Estimates, from a fitted model

As discussed, the ML-estimated enthalpy of formation ΔH_f of AmTe2 is -1.29 eV/atom.